* Cs₃PbCd₂Cl₉ (space group No. 164): ML-r2SCAN r2SCAN gap without the coupling 2.70 eV
* SrUO₂(SeO₃)₂ (space group No. 2): ML-r2SCAN r2SCAN gap without the coupling 2.23 eV
* Na5InO4 (space group Pbca): ML-r2SCAN r2SCAN gap without the coupling 2.33 eV
* Rb₂Cr₂O₇ (space group No. 2): ML-r2SCAN r2SCAN gap without the coupling 3.02 eV